# Learned estimates of DFT results for possibly hypothetical materials (not calculations)

We ran ML-r2SCAN with hybrid band edges on a Si₀.₆Al₀.₄O₁.₁N₀.₄₇/GaN stack (remark: a learned potential made the glass; this method failed a lab check) and found that its conduction band offset (CBO, Si₀.₆Al₀.₄O₁.₁N₀.₄₇ minus GaN) is 3.10 eV.
When a N₀.₇Si₀.₃O₂.₃₅/4H-SiC stack is calculated with ML-r2SCAN with hybrid band edges (remark: a learned potential made the glass; this method failed a lab check), the conduction band offset (CBO, N₀.₇Si₀.₃O₂.₃₅ minus 4H-SiC) is 2.31 eV.
We ran ML-r2SCAN with hybrid band edges on amorphous Ti0.6In0.4O1.8 on GaN (remark: a learned potential made the glass; this method failed a lab check) and found that its conduction band offset (CBO, Ti₀.₆In₀.₄O₁.₈ minus GaN) is 0.39 eV.
When amorphous Hf0.8Er0.2O1.16N0.5 on GaN is calculated with ML-r2SCAN with hybrid band edges (remark: a learned potential made the glass; this method failed a lab check; 4f levels left out), the conduction band offset (CBO, Hf₀.₈Er₀.₂O₁.₁₆N₀.₅ minus GaN) is 1.12 eV.